Estimates for ideal, clean interfaces

{"compound": "tetragonal La2BiO2 (103)/cubic ZrN (100) interface", "method": "estimated r2SCAN+rVV10", "W_sep [J m⁻²]": 1.52}
{"compound": "tetragonal Mn2Au (001)/tetragonal Ca4Sb2O (001) interface", "method": "estimated r2SCAN+rVV10", "remark": "this method failed a lab check: work of separation", "W_sep [J m⁻²]": 1.33}
{"compound": "P4/mmm NbRu(110) on I4/mcm Hf2Ge(112)", "method": "estimated r2SCAN+rVV10", "W_sep [J m⁻²]": 3.98}
{"compound": "orthorhombic Ru5Si3 (110)/orthorhombic V2MoO8 (010) interface", "method": "estimated r2SCAN+rVV10", "remark": "this method failed a lab check: work of separation", "W_sep [J m⁻²]": 2.36}